Estimated by a model fitted to DFT

- wurtzite AlN, B on Al's site next to Ga on N's site: ML-predicted HSE06 (remark: shallow levels aren't counted) (+1/0) level measured from the valence band maximum 2.48 eV